Neural-network predictions for materials that may not exist:

- ZrO2 with a largely disordered PtTl metal gate, interfacial oxygen 4.5 nm⁻²: ML-DFT-r2SCAN (remark: a learned potential made the glass; this method failed a lab check) effective metal work function 5.3 eV
- ZrO2 with a crystalline HfCd metal gate: ML-DFT-r2SCAN (remark: a learned potential made the glass; this method failed a lab check) effective metal work function 3.6 eV
- Al2O3 with an AlPt metal gate, interfacial oxygen 7 nm⁻²: ML-DFT-r2SCAN (remark: a learned potential made the glass; this method failed a lab check) effective metal work function 4.9 eV
- HfO2 with an Y3Hf metal gate, interfacial oxygen 7 nm⁻²: ML-DFT-r2SCAN (remark: a learned potential made the glass; this method failed a lab check) effective metal work function 3.3 eV